Surrogate-model predictions for materials that may not exist

Within ML-DFT-r2SCAN, Na2 O6 Rb1 Rh3(1 0 0) (space group P21/m) (from the bulk band edges) is found to have an ionization potential of 2.0 eV.
K2 P2 S7 Sb1(1 0 -1) (space group C2) (from the bulk band edges) was studied in ML-DFT-HSE06, where its ionization potential equals 5.9 eV.
Within ML-r2SCAN+rVV10, Be1 Mg1 Sb4(0 1 1) (space group F222) (from the bulk band edges) is found to have an ionization potential of 4.8 eV.
Am1 K1 Na1 Nb1 O5(0 0 1) (space group P4/nmm) (from the bulk band edges) was studied in ML-DFT-HSE06, where its ionization potential equals 3.8 eV.
Within ML-DFT-HSE06, the (110) surface of PrAuTe2 (space group Pbcm) (from the bulk band edges) (remark: 4f levels left out) is found to have an ionization potential of 5.2 eV.
Bi1 O2 Pr1 S1(01-18) (space group R3) (from the bulk band edges) was studied in ML-DFT-r2SCAN (remark: 4f levels left out), where its ionization potential equals 5.2 eV.
The (210) surface of MgTe (space group Pnma) (from the bulk band edges) was studied in ML-DFT-HSE06, where its ionization potential equals 5.9 eV.
Within ML-DFT-HSE06, diindium pentatelluride(0 1 0) (space group Cc) (from the bulk band edges) is found to have an ionization potential of 5.4 eV.
The (100) surface of Sr2TiO4 (space group I4/mmm) (from the bulk band edges) was studied in ML-DFT-HSE06, where its ionization potential equals 5.3 eV.
Within ML-DFT-r2SCAN, strontium difluoride(0 1 1) (space group Pnma) (from the bulk band edges) is found to have an ionization potential of 8.4 eV.
Bi2 In4 Te9(1 0 0) (space group Pbam) (from the bulk band edges) was studied in ML-DFT-r2SCAN, where its ionization potential equals 5.2 eV.
Within ML-DFT-HSE06, Cr2 N2 O14 Rb4 Zn1(0 1 0) (space group P-1) (from the bulk band edges) is found to have an ionization potential of 6.9 eV.